Crystal  Space group  Case  Functional  Result
Ba2HfSnO6  Fm-3m  -  ML-r2SCAN+rVV10 shifted to the HSE06 gap  zero-frequency electronic refractive index 1.98
Al2BaO16Se4  Fddd  -  ML-hybrid DFT (HSE06)  sub-gap reflectivity R 0.0606
SrIrAs2  Cmcm  -  ML-r2SCAN+rVV10  cohesive energy including spin-orbit coupling 4.54 eV/atom
sodalite-type Mg4N12P6S  -  -  ML-DFT (r2SCAN)  F_vib(600 K) 35 meV atom⁻¹
ordered Cd0.875Hg0.125GaPS  R3m  -  ML-r2SCAN+rVV10  ratio of bulk modulus to shear modulus 2.37
B4NbZr  P4/mnc  -  ML-DFT (r2SCAN)  633 nm reflectance 56.9 %
Ba2AlIr3O12  R-3m  -  ML-DFT (r2SCAN)  unsigned degree of spin polarisation at E_F 0.3 %
CuMn2Zn5  I4/mmm  -  ML-DFT (r2SCAN)  stiffness coefficient c13 86 GPa
C18H20N2  P21/c  at a temperature of 300 K  ML-DFT (r2SCAN)  median MFP of heat-carrying phonons 10.9 nm
cobalt(II) metavanadate (CoV2O6)  C2/m  -  ML-r2SCAN+U  energy separation to the next valence band of the same spin 0.119 eV
Ag4AuPt  C2/m  -  ML-DFT (r2SCAN)  atomic volume 16.8 Å3/atom
Ga4La4Mn2Pt  F222  -  ML-DFT (r2SCAN)  real part of the dielectric function at 633 nm -1.2
O9Pb2Ru3  I23  -  ML-DFT (r2SCAN)  energy gain of the FM state over the most stable alternative spin configuration -129 meV per magnetic atom
FeV2O6  C2/m  at 300 K  ML-r2SCAN+U  100 × τ_4ph⁻¹/τ_total⁻¹ for heat-carrying modes 10.3
K2S2O7  C2/c  -  ML-r2SCAN shifted to the HSE06 gap  zero-frequency electronic refractive index 1.526
Cl7SeTa3  P3m1  -  ML-r2SCAN+U+rVV10 shifted to the HSE06 gap  limiting efficiency of a 0.5-micrometre-thick solar cell based on the direct absorption spectrum 26.3 %
NaRb2At3  P-3m1  -  ML-r2SCAN shifted to the HSE06 gap + spin-orbit coupling  direct absorption edge (α = 10 μm⁻¹) 4.09 eV
Ge2IrNiSr  I-4m2  -  ML-DFT (r2SCAN)  smallest principal value of unscreened ħω_p 3.81 eV
Ba6Ca2Cu3N4P3  P-4  -  ML-DFT (r2SCAN)  450 nm reflectance 30.0 %
KAgS  P4/nmm  -  ML-r2SCAN+rVV10 shifted to the HSE06 gap  estimated absorption onset energy minus bandgap 0.037 eV
Ag3Cu2Sr  P6/mmm  -  ML-DFT (r2SCAN)  550 nm reflectance 71.6 %
NdPd5Zn2  I4/mmm  -  ML-DFT (r2SCAN)  ρ 10.4 g/cm3
Zn8Ag4Pd3Pt6Au6  Pmm2  -  ML-DFT (r2SCAN)  λ × ρ_0 13.7 ×10⁻¹⁶ Ω m²
Ag5Ga2Sr  Immm  -  ML-DFT (r2SCAN)  DOS(E_F) 0.385 per eV per atom